ML estimates for possibly hypothetical materials

crystal, space group, theory, high-frequency relative permittivity
Li2Ba3Si2, Pbcm, ML-r2SCAN, 14.4
Ba6C6N34Na16Zr, No. 160, ML-r2SCAN, 3.32
cesium hexaiodotellurate, No. 225, ML-r²SCAN and r²SCAN+rVV10, 5.26
Pb2(SeO4)F2, C2/c, ML-r2SCAN, 3.73
Bi12O9Pt4Ra2S17, No. 8, ML-r²SCAN and r²SCAN+rVV10, 10.4
LiLu2NaSe4, No. 157, ML-r²SCAN and r²SCAN+rVV10, 5.62
cesium silver antimony chloride, No. 225, ML-r²SCAN and r²SCAN+rVV10, 4.21
B2IrLuO6, No. 148, ML-r2SCAN, 4.26